Estimates for ideal, clean interfaces

Crystal & Theory & Remark & Result \\
\hline
YbIn(111) (Pm-3m)/Re(10-11) (P6_3/mmc) stack & estimated r2SCAN+rVV10 & - & work of separation (WoS) 3.02 J/m2 \\
VH2(111) (Fm-3m)/Ba3Nb2O8(0001) (R-3m) stack & estimated r2SCAN+rVV10 & this method failed a lab check: work of separation & work of separation (WoS) 0.38 J/m2 \\
SrO(110)/Ce(111) interface & estimated r2SCAN+rVV10 & this method failed a lab check: a work of adhesion's change between two substrates & interfacial cleavage energy 1.83 J/m2 \\
LaSe(100) (Fm-3m)/ZnAl2Te4(100) (I-4) stack & estimated r2SCAN+rVV10 & this method failed a lab check: work of separation & work of separation (WoS) 0.74 J/m2 \\